amorphous Si25S75 was studied in ML-HSE06 hybrid DFT (remark: a learned potential made the glass), where its estimated energy gap excluding band tails equals 3.76 eV.
The (101) surface of Cu2InAlTe4 (I-4) was studied in ML-r2SCAN meta-GGA, where its γ<sub>surf</sub> equals 0.40 J/m2.
Within ML-r2SCAN meta-GGA, monoclinic TaY<sub>2</sub>LiO<sub>6</sub> (P2<sub>1</sub>/c, #14) is found to have a static relative permittivity of 24.6.
Within an ML model of a learned potential, amorphous Sb oxynitride with 14% N is found to have a mass per unit volume of 4.95 g/cc.
The (1 1 1) surface of tetragonal Ga<sub>4</sub>Au<sub>3</sub>Ba (P4/mmm, #123) was studied in ML-r2SCAN meta-GGA, where its vacuum work function equals 3.63 eV.
A Ge-site vacancy in monoclinic Ba<sub>2</sub>GeAs<sub>2</sub> (P2<sub>1</sub>/c, #14) was studied in ML-r2SCAN+rVV10 with HSE06 band edges (remark: further charges may be stable), where its acceptor ionization energy (0/-1) equals 0.70 eV.
Within ML-r2SCAN meta-GGA, La2YP3S12 (P-1) is found to have a r2SCAN-calculated ε<sub>inf</sub> of 5.34.
Within ML-r2SCAN meta-GGA, a-Hf<sub>0.8</sub>Ti<sub>0.09</sub>Mg<sub>0.06</sub>Ta<sub>0.05</sub>O<sub>1.965</sub> (remark: a learned potential made the glass) is found to have a static relative permittivity ε<sub>r</sub> of 19.6.
tetragonal InBP<sub>2</sub> (I-42d, #122) (temperature: 300) was studied in ML-r2SCAN+rVV10, where its isotope-pure κ<sub>ph</sub> at T = 300 K, averaged over directions (BTE, r2SCAN) equals 35 W/m·K.
a film of largely disordered Zn<sub>3</sub>Ir on a-HfO<sub>2</sub> was studied in ML-r2SCAN meta-GGA (remark: a learned potential made the glass), where its unrelaxed work of separation equals 1.57 J/m2.
cubic CABB was studied in ML-HSE06 hybrid DFT, where its ion-clamped dielectric constant equals 4.30.
Within ML-r2SCAN meta-GGA, the (110) surface of Ti3WRu2 (P4/mmm) is found to have a γ<sub>surf</sub> of 2.73 J/m2.
Within ML-r2SCAN+U, monoclinic InCoLa<sub>2</sub>O<sub>6</sub> (P2<sub>1</sub>/c, #14) is found to have a shear modulus μ of 74 GPa.
A Cl substitutional on O in triclinic Bi<sub>3</sub>SbO<sub>7</sub> (P-1, #2) was studied in ML-HSE06 hybrid DFT (remark: further charges may be stable), where its (+1/0) thermodynamic transition level above the valence band edge equals 3.01 eV.
Within ML-r2SCAN meta-GGA, a film of ReZr on a-SiO<sub>2</sub> (remark: a learned potential made the glass; this method failed a lab check) is found to have an eWF of 3.60 eV.
a-Nb<sub>0.41</sub>Ta<sub>0.3</sub>Ti<sub>0.22</sub>Ga<sub>0.07</sub>O<sub>2.32</sub> was studied in ML-r2SCAN+rVV10 (remark: a learned potential made the glass), where its ΔE<sub>form</sub> equals -2.94 eV/atom.
Within ML-r2SCAN+rVV10, a neutral Se-site vacancy in orthorhombic Ga<sub>3</sub>Te<sub>2</sub>Se (Cmcm, #63) (μ_Se at the Se-rich limit) is found to have a defect formation enthalpy ΔH<sub>f</sub> of 2.90 eV.
Within ML-r2SCAN meta-GGA, CsYRu4Ge2As2 (Pmm2) is found to have an estimated bandgap energy of 0.00 eV.
Within ML-HSE06+SOC, the junction between Sn<sub>0.125</sub>Ge<sub>0.875</sub> and Sn<sub>0.03125</sub>Si<sub>0.96875</sub> on a (001) Si<sub>0.25</sub>Ge<sub>0.75</sub> substrate (remark: this method failed a lab check) is found to have a conduction band offset ΔE<sub>c</sub> (positive if lower in the first layer) of -0.57 eV.
Within ML-DFT (PBEsol), orthorhombic Mo<sub>2</sub>Pa<sub>4</sub>ZrRaO<sub>15</sub> (Cmm2, #35) is found to have a shear modulus μ of 67 GPa.
Within ML-r2SCAN meta-GGA, hexagonal Al<sub>3</sub>Ti<sub>4</sub> (P6/mmm, #191) is found to have a shear modulus μ of 101 GPa.
Within ML-r2SCAN+rVV10, the tetragonal InGaAs<sub>2</sub>(100) [zincblende (110)]/tetragonal Ag<sub>4</sub>SiO<sub>4</sub>(110) interface (remark: this method failed a lab check) is found to have a work per unit area to separate the interface into two free surfaces of 1.19 J/m2.
YPt2Sn (Cmmm) was studied in ML-r2SCAN meta-GGA, where its shear modulus μ equals 45.9 GPa.
Within ML-r2SCAN meta-GGA, the (1 0 0) surface of orthorhombic SrP<sub>2</sub> (Pna2<sub>1</sub>, #33) (from the bulk band edges) is found to have an ionization potential (IP) of 3.50 eV.